ML estimates for known or invented materials.

[ML-r2SCAN meta-GGA] Ca3S2Sn4 in C2/m: interband ε2 at 0.5 eV = 12.1
[ML-r2SCAN meta-GGA] CaMg8Ag4 in I4/mmm, tetragonal: interband ε2 at 0.5 eV = 143
[ML-r2SCAN meta-GGA] Sc3AuZn2 in P-3m1, trigonal: interband ε2 at 0.5 eV = 41.8
[ML-r2SCAN meta-GGA] Ba2Cu6Al3 in R-3c: interband ε2 at 0.5 eV = 76
[ML-r2SCAN meta-GGA] CaGa4Al2 in P4_2/mnm, tetragonal: interband ε2 at 0.5 eV = 72
[ML-r2SCAN meta-GGA] TiNbZnAl in Pmmm, orthorhombic: interband ε2 at 0.5 eV = 58
[ML-r2SCAN meta-GGA] BaCuZnPd in R3m, rhombohedral: interband ε2 at 0.5 eV = 63
[ML-r2SCAN+rVV10] Ba3Y4ZnPd4S12 in Pm, monoclinic: interband ε2 at 0.5 eV = 5.4
[ML-r2SCAN meta-GGA] PrNiBCa in I4/mmm, tetragonal: interband ε2 at 0.5 eV = 61
[ML-r2SCAN meta-GGA] Y5GeCu4 in I4/m: interband ε2 at 0.5 eV = 67
[ML-r2SCAN meta-GGA] NbV2Sn in P4/mmm: interband ε2 at 0.5 eV = 36.9
[ML-r2SCAN+rVV10] Ag5AuTe4 in C2/m: interband ε2 at 0.5 eV = 18.7
[ML-r2SCAN meta-GGA] Sc4Ta8VPd3 in F-43m, cubic: interband ε2 at 0.5 eV = 96
[ML-r2SCAN meta-GGA] Ti2PdC in Cmcm, orthorhombic: interband ε2 at 0.5 eV = 56
[ML-r2SCAN+rVV10] Y4AsPSe2 in P2/m, monoclinic: interband ε2 at 0.5 eV = 7.8
[ML-r2SCAN meta-GGA] Ba2RuGaN in P4/mmm, tetragonal: interband ε2 at 0.5 eV = 41.8